Estimated by a model fitted to DFT

When ScNi2 (111) [Fd-3m] deposited on TmAu (110) [Pm-3m] is calculated with ML-estimated r2SCAN+rVV10, the ideal work of separation (W_sep) is 3.1 J/m².
When molybdenum digermanide (001) [Pnma] deposited on ruthenium diboride (110) [Pmmn] is calculated with ML-estimated r2SCAN+rVV10, the ideal work of separation (W_sep) is 3.2 J/m².
When cesium lead fluoride (110) [Pm-3m] deposited on aluminum arsenide (110) [F-43m] is calculated with ML-estimated r2SCAN+rVV10, the ideal work of separation (W_sep) is 1 J/m².
When vanadium (110) [Im-3m] deposited on yttrium oxide (110) [Ia-3] is calculated with ML-estimated r2SCAN+rVV10 (remark: this method failed a lab check: work of separation), the ideal work of separation (W_sep) is 1.9 J/m².
When Cu3Au (111) [Pm-3m] deposited on polonium (100) [Pm-3m] is calculated with ML-estimated r2SCAN+rVV10, the ideal work of separation (W_sep) is 1.2 J/m².
When YCu5 (10-10) [P6/mmm] deposited on yttrium diboride (10-10) [P6/mmm] is calculated with ML-estimated r2SCAN+rVV10, the ideal work of separation (W_sep) is 4.2 J/m².
We ran ML-estimated r2SCAN+rVV10 on niobium arsenide (001) [I4_1md] deposited on dysprosium (0001) [P6_3/mmc] and found that its ideal work of separation (W_sep) is 3.4 J/m².
When gadolinium stannate (110) [Fd-3m] deposited on hafnium trisulfide (001) [P2_1/m] is calculated with ML-estimated r2SCAN+rVV10, the ideal work of separation (W_sep) is 0.3 J/m².
When yttrium disilicide (10-11) [P6/mmm] deposited on Gd3BiO3 (20-1) [C2/m] is calculated with ML-estimated r2SCAN+rVV10 (remark: this method failed a lab check: work of separation), the ideal work of separation (W_sep) is 1.5 J/m².
When SrZn2As2 (0001) [P-3m1] deposited on Bi2Te2Se (0001) [R-3m] is calculated with ML-estimated r2SCAN+rVV10, the ideal work of separation (W_sep) is 0.5 J/m².
We ran ML-estimated r2SCAN+rVV10 on hafnium diboride (11-20) [P6/mmm] deposited on scandium aluminate (001) [Pnma] (remark: this method failed a lab check: work of separation) and found that its ideal work of separation (W_sep) is 2.9 J/m².
We ran ML-estimated r2SCAN+rVV10 on nickel (110) [Fm-3m] deposited on yttrium dihydride (110) [Fm-3m] and found that its ideal work of separation (W_sep) is 2.7 J/m².